| Compound | Space group | Method | Result |
|---|---|---|---|
| La2Mg2ZrZn4O11 | R-3m | ML-r2SCAN, quasi-harmonic to first order | mean linear thermal expansion coefficient at room temperature from r2SCAN 6.7 ×10⁻⁶ K⁻¹ |
| K2Ge5O11 | No. 88 | ML-r2SCAN, quasi-harmonic to first order | mean linear thermal expansion coefficient at room temperature from r2SCAN 7.1 ×10⁻⁶ K⁻¹ |
| Ba4Cu4NiGe4Ir3 | R3m | ML-r2SCAN meta-GGA | αV/3 at room temperature 12.1 ×10⁻⁶ K⁻¹ |
| Sc3OsC4 | Amm2 | ML-r2SCAN meta-GGA | αV/3 at room temperature 6.9 ×10⁻⁶ K⁻¹ |
| RbEuF4 | I41/amd | ML-r2SCAN, quasi-harmonic to first order | mean linear thermal expansion coefficient at room temperature from r2SCAN 18.1 ×10⁻⁶ K⁻¹ |
| CoAl3 | No. 221 | ML-r2SCAN+rVV10, quasi-harmonic to first order | mean linear thermal expansion coefficient at room temperature from r2SCAN 12.0 ×10⁻⁶ K⁻¹ |
| Zn4In2Si6O19 | Pc | ML-r2SCAN meta-GGA | αV/3 at room temperature 3.0 ×10⁻⁶ K⁻¹ |
| MgPbAs2 | I-42d | ML-r2SCAN, quasi-harmonic to first order | mean linear thermal expansion coefficient at room temperature from r2SCAN 5.9 ×10⁻⁶ K⁻¹ |